Machine-learning estimates for real and hypothetical materials (not calculations):

crystal	method	remark	unrelaxed work of separation [J/m²]
Bi$_3$Co on a ZrO$_2$ substrate	ML-r2SCAN	a learned potential made the glass	0.16
AgZr3 on amorphous HfO2	ML-r2SCAN	a learned potential made the glass	3.04
MoOs on a ZrO$_2$ substrate	ML-r2SCAN	a learned potential made the glass	2.97
crystalline AlV on amorphous HfO2 with 2 O/nm² between them	ML-r2SCAN	a learned potential made the glass	2.72
Ni$_3$Pt on an Al$_2$O$_3$ substrate	ML-r2SCAN	a learned potential made the glass	1.54
Ta$_3$Cr on an Al$_2$O$_3$ substrate	ML-r2SCAN	a learned potential made the glass	2.93
largely disordered AgAl on a HfSiO$_4$ substrate	ML-r2SCAN	a learned potential made the glass	1.20
Ag$_3$Hf on a SiO$_2$ substrate	ML-r2SCAN	a learned potential made the glass	0.39
crystalline V$_3$TaN$_4$ on an Al$_2$O$_3$ substrate, interfacial oxygen 7 nm⁻²	ML-r2SCAN	a learned potential made the glass	3.01
Pt$_3$Tl on a HfO$_2$ substrate, interfacial oxygen 4.5 nm⁻²	ML-r2SCAN	a learned potential made the glass	2.21
crystalline HfZrN$_2$ on an Al$_2$O$_3$ substrate	ML-r2SCAN	a learned potential made the glass	1.18
Os$_3$Y on a ZrO$_2$ substrate	ML-r2SCAN	a learned potential made the glass	3.36